Properties predicted by machine learning for known or invented materials.

formula & theory & remark & gate electrode EWF [eV] \\
\hline
Sb$_3$Pt gate on HfO$_2$ & ML-r2SCAN meta-GGA & a learned potential made the glass; this method failed a lab check & 4.77 \\
crystalline Ti$_3$HfC$_4$ gate on ZrO$_2$, interfacial oxygen 4.5 nm⁻² & ML-r2SCAN meta-GGA & a learned potential made the glass; this method failed a lab check & 3.55 \\
BiW gate on HfO$_2$ & ML-r2SCAN meta-GGA & a learned potential made the glass; this method failed a lab check & 4.24 \\
LuMo on amorphous ZrO2 & ML-r2SCAN meta-GGA & a learned potential made the glass; this method failed a lab check & 3.59 \\
Ba$_3$Ni gate on SiO$_2$ & ML-r2SCAN meta-GGA & a learned potential made the glass; this method failed a lab check & 2.79 \\
La$_3$Si gate on Al$_2$O$_3$ & ML-r2SCAN meta-GGA & a learned potential made the glass; this method failed a lab check & 3.33 \\
largely disordered NiPb gate on Al$_2$O$_3$ & ML-r2SCAN meta-GGA & a learned potential made the glass; this method failed a lab check & 4.08 \\
crystalline Ni$_3$Mo gate on SiO$_2$ & ML-r2SCAN meta-GGA & a learned potential made the glass; this method failed a lab check & 4.48 \\
crystalline Pt gate on SiO$_2$ & ML-r2SCAN meta-GGA & a learned potential made the glass; this method failed a lab check & 5.38 \\
Ru$_3$Co gate on HfO$_2$, interfacial oxygen 4.5 nm⁻² & ML-r2SCAN meta-GGA & a learned potential made the glass; this method failed a lab check & 4.98 \\
Pt3Ta on amorphous SiO2 & ML-r2SCAN meta-GGA & a learned potential made the glass; this method failed a lab check & 4.69 \\
largely disordered CrHf gate on HfO$_2$ & ML-r2SCAN meta-GGA & a learned potential made the glass; this method failed a lab check & 3.56 \\
Y3Ga on amorphous ZrO2 & ML-r2SCAN meta-GGA & a learned potential made the glass; this method failed a lab check & 3.56 \\
Ga$_3$Ru gate on HfSiO$_4$ & ML-r2SCAN meta-GGA & a learned potential made the glass; this method failed a lab check & 4.15 \\
crystalline Ga on amorphous HfO2 with 2 O/nm² between them & ML-r2SCAN meta-GGA & a learned potential made the glass; this method failed a lab check & 4.30 \\
TaSi$_3$ gate on Al$_2$O$_3$, interfacial oxygen 7 nm⁻² & ML-r2SCAN meta-GGA & a learned potential made the glass; this method failed a lab check & 4.32 \\